# Values estimated by a neural network for real and hypothetical materials

We ran ML-r²SCAN on a learned potential's paths on Po diffusion via vacancies in cubic RhMo$_3$Po [No. 221] (path: the easiest) and found that its E$_m$ is 1.29 eV.